W5Co7 [C2/m], (312) slab; an ML model of the study of adsorption in HSE06+D4 (starting from r2SCAN's structures); adsorption energy of H by HSE06+D4 -1.07 eV
TmNiGa [Pnma]; ML-DFT-LDA; bulk modulus 121 GPa
Zr2Ir3Si9 [Cmcm]; ML-r²SCAN; plasma frequency 2.49 eV
Be12Sb4O21 [P1], (-211) slab, from the bulk band edges; ML-HSE; ionization potential 7.49 eV
Zn2GeSiN4 [I-4], In substitutional on Ge; ML-r2SCAN with HSE06 band edges (remark: further charges may be stable); transition level above valence band (0/-1) 0.73 eV
Ba2HfSe2S2 [P2_1]; ML-HSE; formation energy -2.04 eV per atom
Sr5As2S2 [C2/m], (11-1) slab; an ML model of the study of adsorption in HSE06+D4 (starting from r2SCAN+rVV10's structures); adsorption energy of H by HSE06+D4 0.21 eV
MgSe1−xTex (x = 0.5625)/ZnTe heterojunction, pseudomorphic on InAs0.5625Sb0.4375(001); ML-HSE06 + spin-orbit coupling (remark: this method failed a lab check); electron barrier from the first layer into the second -0.07 eV
RuZn3/SiGe (001) metal-semiconductor junction; ML-r²SCAN; interface energy 0.75 J/m²
Ca2HgN2 [I4/mmm]; ML-r2SCAN+rVV10; shear modulus 43.8 GPa
Zn5Al2S8 [C2], (130) slab, from the bulk band edges; ML-HSE; ionization potential 7.06 eV
fcc Sn, dilute limit of Ru doping; ML-r²SCAN; heat of solution from its element 1.15 eV